Approximate values from a learned model for materials that may not exist

Q: What does ML-DFT-r2SCAN give for Ru5Cu2Au5 (R-3m)?
A: The mean interband ε″ (800–2500 nm) is 74.4.